cubic As3 La1 Sr3 (100) (space group P2_13), from the bulk band edges; ML-r2SCAN+rVV10; IP 3.57 eV
monoclinic F8 Pb1 Sr3 (100) (space group C2/c), from the bulk band edges; ML-r2SCAN; IP 6.77 eV
monoclinic Ag3AsO4 (silver arsenate) (space group C2/c), (010) slab, from the bulk band edges; ML-HSE06; IP 6.54 eV
monoclinic Ge1 O5 Sc2 (001) (space group C2/c), from the bulk band edges; ML-HSE06; IP 7.35 eV
FeSiO3 (space group C2/c), (110) surface, from the bulk band edges; ML-r2SCAN+U; IP 5.82 eV
orthorhombic Ga1 P1 Se5 Sr2 (110) (space group Cmc2_1), from the bulk band edges; ML-r2SCAN+rVV10; IP 5.16 eV
monoclinic Ca1 O3 V1 (110) (space group C2/c), from the bulk band edges; ML-HSE06; IP 5.27 eV
La2(CN2)3 (space group R-3c), (10-11) surface, from the bulk band edges; ML-HSE06; IP 6.88 eV
CsCu2Y3Te6 (space group C2/m), (710) surface, from the bulk band edges; ML-r2SCAN+rVV10; IP 4.37 eV
monoclinic Ga1 In3 La2 Sr1 Te10 (100) (space group P2_1/m), from the bulk band edges; ML-HSE06; IP 5.24 eV
monoclinic AuPO4 (gold(III) phosphate) (space group P2/c), (010) slab, from the bulk band edges; ML-HSE06; IP 9.26 eV
tetragonal Ag1 Cs3 Te1 (111) (space group P4/nmm), from the bulk band edges; ML-r2SCAN; IP 2.61 eV
monoclinic Ca(OH)Br (calcium hydroxide bromide) (space group P2_1/c), (11-1) slab, from the bulk band edges; ML-r2SCAN+rVV10; IP 6.91 eV
rhombohedral F6 Pt1 Zn1 (21-34) (space group R-3), from the bulk band edges; ML-HSE06; IP 10.47 eV
monoclinic Bi1 Cs2 Mo1 O8 P1 (101) (space group C2), from the bulk band edges; ML-r2SCAN; IP 5.96 eV
triclinic AgYCr2Te8·2H2O (010) (space group P-1), from the bulk band edges; ML-r2SCAN; IP 4.77 eV
orthorhombic Ag1 Li1 S4 Tb2 (001) (space group Cmcm), from the bulk band edges; ML-HSE06 (remark: 4f levels left out); IP 5.88 eV
rhombohedral O3 S2 (0001) (space group R-3), from the bulk band edges; ML-r2SCAN+rVV10; IP 6.37 eV
rhombohedral As6 Ba1 O24 Zr4 (0001) (space group R-3), from the bulk band edges; ML-r2SCAN; IP 8.06 eV
LaS2 (space group P-1), (11-1) surface, from the bulk band edges; ML-HSE06; IP 5.55 eV
rhombohedral Mg1 Ni4 O24 Y8 Zn3 (01-12) (space group R-3), from the bulk band edges; ML-HSE06; IP 6.41 eV
monoclinic Ba1 Bi1 F1 O2 (100) (space group P2_1/m), from the bulk band edges; ML-r2SCAN; IP 5.42 eV
monoclinic P1 Se2 (201) (space group C2), from the bulk band edges; ML-r2SCAN; IP 5.55 eV
VNiPSe6 (space group Fmm2), (113) surface, from the bulk band edges; ML-r2SCAN+U; IP 5.62 eV
rhombohedral Be1 O5 Zn4 (10-12) (space group R-3m), from the bulk band edges; ML-HSE06; IP 6.40 eV
cubic Ba4 O12 Te1 Zr3 (211) (space group Im-3m), from the bulk band edges; ML-HSE06; IP 4.24 eV
monoclinic Cd2 Cu1 O10 Re2 (110) (space group Cm), from the bulk band edges; ML-HSE06; IP 8.39 eV
double perovskite Ba2MgMoO6 (110), from the bulk band edges; ML-r2SCAN; IP 6.14 eV
monoclinic O4 Os1 Ti1 (110) (space group P2/c), from the bulk band edges; ML-r2SCAN+U; IP 5.99 eV
RbGd2CuS4 (space group Cmcm), (130) surface, from the bulk band edges; ML-r2SCAN; IP 4.27 eV
GeBi2Te3S2 (space group P21), (101) surface, from the bulk band edges; ML-HSE06; IP 5.51 eV
rhombohedral Hg3 Se4 Te1 Zn2 (11-20) (space group R32), from the bulk band edges; ML-r2SCAN+rVV10; IP 5.36 eV